Estimates for ideal, clean interfaces

[ML-estimated r2SCAN+rVV10] I4/mmm Ca4Bi2O(001) on Pnma SrGd2O4(001): W_sep = 0.74 J m⁻²
[ML-estimated r2SCAN+rVV10] orthorhombic Ca2Si(011)/cubic Bi2Sn2O7(110) stack: W_sep = 1.87 J m⁻²
[ML-estimated r2SCAN+rVV10] cubic NiMnSb(110)/fcc Pd(111) stack: W_sep = 3.58 J m⁻²
[ML-estimated r2SCAN+rVV10] cubic VH2(110)/C15 LuIr2(110) stack: W_sep = 3.89 J m⁻²
[ML-estimated r2SCAN+rVV10] tetragonal BiOCl(001)/rhombohedral RbLaO2(0001) stack: W_sep = 0.26 J m⁻²
[ML-estimated r2SCAN+rVV10] Cmmm Ta5B6(111) on F-43m GaP(110) (remark: this method failed a lab check: work of separation): W_sep = 2.02 J m⁻²
[ML-estimated r2SCAN+rVV10] Ta2C(0001) covered by Y(0001) (remark: this method has passed no lab check, and failed one on pairs that react): W_sep = 3.38 J m⁻²
[ML-estimated r2SCAN+rVV10] orthorhombic Ti9Se2(100)/cubic Ir(111) stack: W_sep = 5.63 J m⁻²
[ML-estimated r2SCAN+rVV10] R-3m PdCoO2(0001) on Cmcm ZrSi2(001): W_sep = 5.09 J m⁻²
[ML-estimated r2SCAN+rVV10] Fd-3m PrPt2(111) on Fm-3m Li3Sb(100) (remark: this method failed a lab check: work of separation): W_sep = 1.92 J m⁻²
[ML-estimated r2SCAN+rVV10] α-MoB(001)/rhombohedral RbLaS2(10-14) stack (remark: this method failed a lab check: work of separation): W_sep = 1.08 J m⁻²
[ML-estimated r2SCAN+rVV10] Im-3m K(100) on P-3m1 Er2O2Se(0001) (remark: this method failed a lab check: work of separation): W_sep = 0.6 J m⁻²
[ML-estimated r2SCAN+rVV10] orthorhombic CuTe(001)/tetragonal SrGa4(112) stack: W_sep = 0.62 J m⁻²
[ML-estimated r2SCAN+rVV10] P63/mmc Pt2Si3(10-10) on Pnma Sb2Se3(100) (remark: this method failed a lab check: work of separation): W_sep = 0.77 J m⁻²
[ML-estimated r2SCAN+rVV10] orthorhombic Ta5B6(010)/hexagonal Nd(0001) stack: W_sep = 3.66 J m⁻²
[ML-estimated r2SCAN+rVV10] fcc Pt(111)/monoclinic Pd5B2(201) stack: W_sep = 3.45 J m⁻²
[ML-estimated r2SCAN+rVV10] cubic LaSb(100)/body-centered tetragonal In(001) stack: W_sep = 0.91 J m⁻²
[ML-estimated r2SCAN+rVV10] CsCl-type TmTl(100)/monoclinic BiVO4(010) stack (remark: this method failed a lab check: work of separation): W_sep = 3.49 J m⁻²
[ML-estimated r2SCAN+rVV10] P63/mmc Ti(10-10) on P-6m2 WC(10-10): W_sep = 5.99 J m⁻²
[ML-estimated r2SCAN+rVV10] hexagonal Ti(0001)/tetragonal NiSi3P4(102) stack (remark: this method failed a lab check: work of separation): W_sep = 3.7 J m⁻²
[ML-estimated r2SCAN+rVV10] orthorhombic Ni2Ge(101)/fluorite-type PtIn2(111) stack: W_sep = 2.04 J m⁻²
[ML-estimated r2SCAN+rVV10] I4/mmm Bi2O2Se(101) on Immm LiC(101): W_sep = 0.53 J m⁻²
[ML-estimated r2SCAN+rVV10] orthorhombic TlAgTe(001)/cubic C(111) stack: W_sep = 1.53 J m⁻²
[ML-estimated r2SCAN+rVV10] I41/amd Sn(110) on Fm-3m Ir2P(100): W_sep = 3.75 J m⁻²